These calculated values have been blurred a little, so none is exact

Task: estimate the approximate HSE06 hybrid DFT result for the Al_Hf–V_O pair in polar orthorhombic hafnium(IV) oxide (space group Pca2_1).
Answer: binding energy of the complex for (Al_Hf-V_O)^0 from Al_Hf^- + V_O^+ (isolated defects minus complex) 1.02 eV